Values estimated by a neural network for known or invented materials (not simulated directly).

| Compound | Space group | Theory | Remark | top zone-centre optical mode [cm-1] |
|---|---|---|---|---|
| monoclinic strontium copper fluoride SrCu2F8 | C2/m | ML-r2SCAN+rVV10 | without LO-TO splitting | 655 |
| orthorhombic Li4NiAtH4 | Cmcm | ML-r2SCAN | without LO-TO splitting | 1747 |
| monoclinic LiSrMgGeN3 | C2/m | ML-r2SCAN | without LO-TO splitting | 768 |
| orthorhombic distrontium silicide | Pnma | ML-r2SCAN | without LO-TO splitting | 228 |